Output of a DFT surrogate for real and hypothetical materials:

Task: estimate the ML-DFT-r2SCAN result for a (10-11)-oriented surface of Zr5AlSb3 (P63/mcm, no. 193).
Answer: vacuum work function 3.72 eV

Q: What does ML-r2SCAN and r2SCAN+rVV10 give for Ca6Th3Cu2Ag4S15 (P21, no. 4)?
A: The static dielectric constant ε0 is 15.8.

Q: What does ML-DFT-r2SCAN give for SrLuAl3O7 (Cmm2, no. 35)?
A: The ε∞ is 3.01.

Q: What does ML-DFT-HSE06 give for Ba2MgUO6 (P21/c)?
A: The ε∞ is 3.82.

Q: What does ML-r2SCAN+rVV10 with HSE06 band edges give for a monoclinic Pd5B2(100)/monoclinic zirconia(11-1) stack (remark: this method failed a lab check)?
A: The n-SBH is 1.49 eV.

Q: What does ML-r2SCAN+U+rVV10 give for CuAl2O4 (P-43m)?
A: The estimated energy band gap is 1.45 eV.

Task: estimate the ML model of a dielectric-dependent hybrid+SOC result for BaHf0.75Ti0.25O3/CaZr0.75Ti0.25O3 on BiScO3(001) (remark: this method failed a lab check).
Answer: VBM of BaHf0.75Ti0.25O3 relative to CaZr0.75Ti0.25O3 0.06 eV

Q: What does ML-DFT-r2SCAN give for Na2ZnSnO4 (I-4, no. 82) (300 K)?
A: The lattice contribution to thermal conductivity in the isotopically pure limit is 6.5 W m-1 K-1.

Q: What does ML-r2SCAN with HSE06 band edges give for a Li dopant on a Zn site in ZnAl10O16 (R3m, no. 160) (under the most favorable growth conditions for the defect) (remark: further charges may be stable)?
A: The defect formation enthalpy with the Fermi energy at midgap is -0.07 eV.

Task: estimate the ML-DFT-HSE06 result for Ba2CaBeSn3O10 (P-3m1).
Answer: estimated energy band gap 3.55 eV

Task: estimate the ML-DFT-HSE06 result for the (101) surface of RbLiPbO3 (C2) (from the bulk band edges).
Answer: IP 5.95 eV

Task: estimate the ML-r2SCAN+rVV10 result for PdTiTe4 (P2/m, no. 10).
Answer: bulk modulus K 39.6 GPa

Q: What does ML-r2SCAN+rVV10 give for CuSO4 (P21/m, no. 11)?
A: The electron effective mass m* is 14.7 m0.

Q: What does ML-DFT-r2SCAN give for RbB3O3F2(OH)2 (Pc, no. 7)?
A: The hole eff. mass is 10.9 m0.

Q: What does ML-DFT-HSE06 give for Cr3MoO6 (R3, no. 146)?
A: The estimated energy band gap is 2.80 eV.

Q: What does ML-r2SCAN+rVV10 give for a-(SnO2)0.367(In2O3)0.183(SiO2)0.331(ZnO)0.118 (remark: a learned potential made the glass)?
A: The E_form is -2.09 eV atom⁻¹.

Q: What does ML-DFT-r2SCAN give for Zr4NiPd3 (P4/mnc, no. 128)?
A: The shear modulus G is 32.4 GPa.

Task: estimate the ML-r2SCAN with HSE06's shift result for a-(HfO2)0.73(SiO2)0.27 (remark: a learned potential made the glass; this method failed a lab check).
Answer: estimated Tauc gap energy ET 5.72 eV

Q: What does ML-r2SCAN with HSE06 band edges give for a ScNiSi contact to InAlAs2(001) (remark: this method failed a lab check)?
A: The n-SBH is 0.40 eV.

Task: estimate the ML-DFT-r2SCAN result for the amorphous hafnium oxide/Tl3Ru interface (remark: a learned potential made the glass).
Answer: work of separation with slabs frozen at the interface geometry 0.32 J m⁻²

Task: estimate the ML-DFT-r2SCAN result for La3Pt on amorphous SiO2 (remark: a learned potential made the glass).
Answer: work of separation with slabs frozen at the interface geometry 2.75 J m⁻²

Task: estimate the ML-DFT-r2SCAN result for an ErAu2 contact to silicon(001).
Answer: interface energy E_int 0.74 J m⁻²

Task: estimate the ML-DFT-r2SCAN result for WRu3C (Pm-3m).
Answer: bulk resistivity at room temperature 31.1 uOhm cm

Task: estimate the ML-DFT-r2SCAN result for Sr2Bi2CuTi3O12 (C2, no. 5).
Answer: hole eff. mass 8.2 m0